monazite-structured LaPO4(001) covered by Ni(001) was studied in ML-r2SCAN+rVV10 with HSE06 band edges, where its electron barrier equals 3.23 eV.

Within ML-r2SCAN+rVV10 with HSE06 band edges, antifluorite-structured Li2O(111) covered by Co(0001) is found to have an electron barrier of 5.21 eV.

HfO2(110) (polar orthorhombic hafnia type) covered by Ga(010) was studied in ML-r2SCAN+rVV10 with HSE06 band edges, where its electron barrier equals 2.34 eV.

calcite-structured CaCO3(10−14) covered by Ag(111) was studied in ML-r2SCAN+rVV10 with HSE06 band edges, where its electron barrier equals 3.71 eV.

Pd(001) on ScN(001) (rock salt structure) was studied in ML-r2SCAN+rVV10 with HSE06 band edges, where its electron barrier equals 0.22 eV.

Within ML-r2SCAN+rVV10 with HSE06 band edges, BN(0001) (layered boron nitride type) covered by Ta(110) is found to have an electron barrier of 3.27 eV.

Within ML-r2SCAN+rVV10 with HSE06 band edges, wolframite-structured InTaO4(010) covered by Cr(110) is found to have an electron barrier of 1.14 eV.

Au(001) on CaWO4(112) (scheelite structure) was studied in ML-r2SCAN+rVV10 with HSE06 band edges, where its electron barrier equals 1.97 eV.

Ga(010) on Ta3N5(110) (pseudobrookite structure) was studied in ML-r2SCAN+rVV10 with HSE06 band edges, where its electron barrier equals 0.27 eV.

Within ML-r2SCAN+rVV10 with HSE06 band edges, CoAl(110) on BiOCl(001) (matlockite structure) is found to have an electron barrier of 0.03 eV.

rock salt-structured LiCl(001) covered by In(101) was studied in ML-r2SCAN+rVV10 with HSE06 band edges, where its electron barrier equals 3.65 eV.

Within ML-r2SCAN+rVV10 with HSE06 band edges, Ga(010) on SrO(110) (rock salt structure) is found to have an electron barrier of 1.26 eV.